Q: What does ML-r2SCAN+rVV10 give for monolayer ZrS3 on W(100)?
A: The ideal work of separation (unrelaxed) is 5.9 J/m^2.

Q: What does ML-r2SCAN+rVV10 give for ML PbI₂/HfN (100)?
A: The ideal work of separation (unrelaxed) is 1.7 J/m^2.

Task: estimate the ML-r2SCAN+rVV10 result for ML BiOI/Sn (101).
Answer: ideal work of separation (unrelaxed) 0.3 J/m^2

Task: estimate the ML-r2SCAN+rVV10 result for monolayer PdS2 on CuZn(110).
Answer: ideal work of separation (unrelaxed) 1.0 J/m^2

Q: What does ML-r2SCAN+rVV10 give for ML MoSSe (Se side down)/PdTe₂?
A: The ideal work of separation (unrelaxed) is 0.3 J/m^2.

Task: estimate the ML-r2SCAN+rVV10 result for ML InSe/IrTe₂.
Answer: ideal work of separation (unrelaxed) 0.3 J/m^2

Q: What does ML-r2SCAN+rVV10 give for ML antimonene/Ni (111)?
A: The ideal work of separation (unrelaxed) is 1.6 J/m^2.

Q: What does ML-r2SCAN+rVV10 give for ML MoTe₂/IrTe₂?
A: The ideal work of separation (unrelaxed) is 0.4 J/m^2.

Task: estimate the ML-r2SCAN+rVV10 result for ML phosphorene/In (001).
Answer: ideal work of separation (unrelaxed) 0.5 J/m^2

Task: estimate the ML-r2SCAN+rVV10 result for ML PtS₂/NiTe₂.
Answer: ideal work of separation (unrelaxed) 0.3 J/m^2

Q: What does ML-r2SCAN+rVV10 give for ML antimonene/TiSe₂?
A: The ideal work of separation (unrelaxed) is 0.3 J/m^2.

Task: estimate the ML-r2SCAN+rVV10 result for ML PtSe₂/PdBi₂.
Answer: ideal work of separation (unrelaxed) 0.4 J/m^2

Q: What does ML-r2SCAN+rVV10 give for ML InSe/NiTe₂?
A: The ideal work of separation (unrelaxed) is 0.3 J/m^2.

Task: estimate the ML-r2SCAN+rVV10 result for ML WSi₂N₄/Td-MoTe₂.
Answer: ideal work of separation (unrelaxed) 0.3 J/m^2

Q: What does ML-r2SCAN+rVV10 give for ML MoSSe (S side down)/Sn (101)?
A: The ideal work of separation (unrelaxed) is 0.4 J/m^2.

Task: estimate the ML-r2SCAN+rVV10 result for monolayer MoSi2N4 on NbC(100).
Answer: ideal work of separation (unrelaxed) 0.5 J/m^2

Task: estimate the ML-r2SCAN+rVV10 result for ML MoS₂/Pd (100).
Answer: ideal work of separation (unrelaxed) 1.7 J/m^2

Task: estimate the ML-r2SCAN+rVV10 result for ML WS₂/IrO₂ (110).
Answer: ideal work of separation (unrelaxed) 0.5 J/m^2

Q: What does ML-r2SCAN+rVV10 give for monolayer h-BN on Mo(111)?
A: The ideal work of separation (unrelaxed) is 0.5 J/m^2.

Task: estimate the ML-r2SCAN+rVV10 result for monolayer MoSe2 on Cd(10-10).
Answer: ideal work of separation (unrelaxed) 0.4 J/m^2

Q: What does ML-r2SCAN+rVV10 give for ML BiOCl/TaN (100)?
A: The ideal work of separation (unrelaxed) is 1.2 J/m^2.

Q: What does ML-r2SCAN+rVV10 give for monolayer BiOI on TiC(100)?
A: The ideal work of separation (unrelaxed) is 0.3 J/m^2.

Task: estimate the ML-r2SCAN+rVV10 result for ML WSe₂/Ag (100).
Answer: ideal work of separation (unrelaxed) 0.7 J/m^2

Q: What does ML-r2SCAN+rVV10 give for monolayer α-In2Se3 (tetrahedral In down) on Pb(100)?
A: The ideal work of separation (unrelaxed) is 0.3 J/m^2.